Within ML-r2SCAN, a-Ir37Pt6Te57 (remark: a learned potential made the glass) is found to have an energy of formation ΔE_f of -0.2 eV per atom. a-Sn0.46Ta0.28Ti0.26O2.14 was studied in ML-r2SCAN+rVV10 (remark: a learned potential made the glass), where its energy of formation ΔE_f equals -2.5 eV per atom. (SiO2)0.587(Al2O3)0.25(CaO)0.163 glass was studied in ML-r2SCAN+rVV10 (remark: a learned potential made the glass), where its energy of formation ΔE_f equals -3.1 eV per atom. Within ML-r2SCAN+rVV10, a-In45S37Sb18 (remark: a learned potential made the glass) is found to have an energy of formation ΔE_f of -0.4 eV per atom. Within ML-r2SCAN+rVV10, a-HfYKOxNy (Hf:Y:K = 37:32:31, O:N = 29:71) (remark: a learned potential made the glass) is found to have an energy of formation ΔE_f of -2.0 eV per atom. Within ML-r2SCAN+rVV10, a-AlBiHfOxNy (Al:Bi:Hf = 86:9:5, O:N = 69:31) (remark: a learned potential made the glass) is found to have an energy of formation ΔE_f of -2.5 eV per atom. Within ML-r2SCAN+rVV10, a-La0.44Si0.32P0.24O1.9 (remark: a learned potential made the glass) is found to have an energy of formation ΔE_f of -3.2 eV per atom. amorphous Ni73Hf27 was studied in ML-r2SCAN (remark: a learned potential made the glass), where its energy of formation ΔE_f equals -0.3 eV per atom. Within ML-r2SCAN+rVV10, a-Al32In14Se54 (remark: a learned potential made the glass) is found to have an energy of formation ΔE_f of -0.8 eV per atom. Within ML-r2SCAN+rVV10, a-Ga14Ge14Se17Ta55 (remark: a learned potential made the glass) is found to have an energy of formation ΔE_f of -0.2 eV per atom. a-Ge33Se40Si27 was studied in ML-r2SCAN+rVV10 (remark: a learned potential made the glass), where its energy of formation ΔE_f equals -0.1 eV per atom. amorphous Sb16S41Se43 was studied in ML-r2SCAN+rVV10 (remark: a learned potential made the glass), where its energy of formation ΔE_f equals 0.0 eV per atom. Within ML-r2SCAN+rVV10, amorphous Mo79H21 at 1.858 g/cm³ (remark: a learned potential made the glass) is found to have an energy of formation ΔE_f of 0.3 eV per atom. a-Si0.54Ba0.36Y0.1O1.59 was studied in ML-r2SCAN+rVV10 (remark: a learned potential made the glass), where its energy of formation ΔE_f equals -3.2 eV per atom. a-HfScSiOxNy (Hf:Sc:Si = 89:6:5, O:N = 70:30) was studied in ML-r2SCAN+rVV10 (remark: a learned potential made the glass), where its energy of formation ΔE_f equals -3.1 eV per atom. a-Se74Ti26 was studied in ML-r2SCAN+rVV10 (remark: a learned potential made the glass), where its energy of formation ΔE_f equals -0.8 eV per atom. Within ML-r2SCAN+rVV10, a-Si0.42Sr0.25La0.18Zr0.15O1.66 (remark: a learned potential made the glass) is found to have an energy of formation ΔE_f of -3.4 eV per atom. a-Bi30S32Te38 was studied in ML-r2SCAN+rVV10 (remark: a learned potential made the glass), where its energy of formation ΔE_f equals -0.1 eV per atom. Within ML-r2SCAN+rVV10, a-As13Se39Te48 (remark: a learned potential made the glass) is found to have an energy of formation ΔE_f of 0.1 eV per atom. Within ML-r2SCAN+rVV10, amorphous Te36Al31Zn18In15 oxide (remark: a learned potential made the glass) is found to have an energy of formation ΔE_f of -1.9 eV per atom. Hf17Ni62Zr21 amorphous alloy was studied in ML-r2SCAN (remark: a learned potential made the glass), where its energy of formation ΔE_f equals -0.4 eV per atom. amorphous Nb52Mo48 oxide was studied in ML-r2SCAN+rVV10 (remark: a learned potential made the glass), where its energy of formation ΔE_f equals -2.5 eV per atom. a-C–H (71 at.% C and 29 at.% H, 2.310 g/cm3) was studied in ML-r2SCAN+rVV10 (remark: a learned potential made the glass), where its energy of formation ΔE_f equals 0.3 eV per atom. Within ML-r2SCAN+rVV10, a-Al0.61Si0.2Y0.19O1.6 (remark: a learned potential made the glass) is found to have an energy of formation ΔE_f of -3.3 eV per atom.